Estimates, from a fitted model

# ML-estimated bandgap [electronvolts]; ML-estimated thermal conductivity λ [W/(m K)]; ML-estimated bulk modulus [GPa]; ML-estimated high-frequency dielectric constant; ML-estimated mean atomic volume [Å³]
Er4Te3Se4: 1.06, 1.63, 52, 8.9, 28.2
TlGaP8S22: 2.65, 1.43, 15.5, 4.87, 25.3
Al2Hg2Te2Se3: 1.72, 0.70, 35.9, 7.8, 28.0
CoPb(CN)4: 3.84, 1.98, 28.0, 3.54, 17.96
CuNi0.8Co0.2C4N4: 2.76, 3.15, 42.0, 3.25, 16.53
Bi2Te2.55Se0.45: 0.23, 1.07, 37.1, 31.5, 33.1
Hg0.5Cd0.5Te: 0.38, 1.27, 39.4, 9.8, 33.8
Cd2HgS3: 1.71, 2.03, 58, 6.0, 25.1
Rb2BeS2: 4.16, 1.19, 26.3, 3.35, 26.8
AgCu2P0.89As0.11S4: 2.29, 0.77, 79, 7.1, 18.81
K0.1InAg0.9O2: 2.80, 4.43, 127, 4.52, 14.58
MnSiH2RuO7: 1.80, 3.58, 73, 4.25, 10.68
La3Lu2I9Cl6: 4.03, 0.64, 21.8, 4.15, 36.4
Li3LaV2O8: 3.49, 2.40, 71, 3.65, 12.30
Ag2Al2Bi2Cl8Se3 (space group P-62c): 1.99, 0.393, 25.0, 4.89, 26.5
Cd4Ge2I3: 1.84, 0.61, 26.5, 7.4, 31.1